Neural-network predictions for known or invented materials

With an ML model of a learned potential, we obtain for amorphous Ta62Ga38 oxynitride with 32% N a ρ of 6.09 g/cm³.
Calculations on amorphous Ga0.76Ta0.24O1.74 with an ML model of a learned potential yield a ρ of 5.13 g/cm³.
With an ML model of a learned potential, we obtain for amorphous Sb0.4Se0.32Ga0.17Si0.11 a ρ of 5.05 g/cm³.
With an ML model of a learned potential, we obtain for amorphous Al43Si37Sr20 oxynitride with 25% N a ρ of 3.18 g/cm³.
Calculations on amorphous Sb63Y37 oxynitride with 15% N with an ML model of a learned potential yield a ρ of 5.11 g/cm³.
Calculations on amorphous Ta/Ti-doped SiO₂ (14 cation % Ta and 10 cation % Ti) with an ML model of a learned potential yield a ρ of 2.93 g/cm³.
Calculations on amorphous Sc0.4Al0.35Si0.25O1.63 with an ML model of a learned potential yield a ρ of 3.09 g/cm³.
With an ML model of a learned potential, we obtain for amorphous Te0.55Se0.26Ta0.19 a ρ of 5.42 g/cm³.
With an ML model of a learned potential, we obtain for amorphous Ge28S72 a ρ of 2.30 g/cm³.
With an ML model of a learned potential, we obtain for amorphous Mg70Si16Sc14 oxide a ρ of 3.05 g/cm³.
Calculations on amorphous Se0.58As0.37Ga0.05 with an ML model of a learned potential yield a ρ of 4.32 g/cm³.
Calculations on amorphous As88La12 oxide with an ML model of a learned potential yield a ρ of 3.91 g/cm³.
With an ML model of a learned potential, we obtain for amorphous Te0.56S0.26Ge0.11Ga0.07 a ρ of 4.75 g/cm³.
Calculations on amorphous Al0.39Si0.32Sr0.29O1.51 with an ML model of a learned potential yield a ρ of 3.19 g/cm³.
With an ML model of a learned potential, we obtain for amorphous silicon scandium oxynitride (Si0.53Sc0.47O1.586N0.119) a ρ of 2.98 g/cm³.
With an ML model of a learned potential, we obtain for amorphous Sb68Al18Sc14 oxide a ρ of 4.23 g/cm³.
Calculations on amorphous Ge87Ta13 oxynitride with 32% N with an ML model of a learned potential yield a ρ of 4.45 g/cm³.
Calculations on amorphous S0.66Ga0.14Sb0.12Ge0.08 with an ML model of a learned potential yield a ρ of 3.26 g/cm³.
Calculations on amorphous Te0.62Ge0.22As0.16 with an ML model of a learned potential yield a ρ of 5.24 g/cm³.
With an ML model of a learned potential, we obtain for amorphous Sb65Ta27Sc8 oxynitride with 22% N a ρ of 5.74 g/cm³.
Calculations on amorphous Sr0.6Si0.33Al0.07O1.36 with an ML model of a learned potential yield a ρ of 3.83 g/cm³.
With an ML model of a learned potential, we obtain for amorphous Se0.68Sb0.32 a ρ of 5.15 g/cm³.
With an ML model of a learned potential, we obtain for amorphous Si0.43Mg0.36Ta0.21O1.75 a ρ of 3.92 g/cm³.
With an ML model of a learned potential, we obtain for amorphous Sr0.58Mg0.42Ox a ρ of 3.89 g/cm³.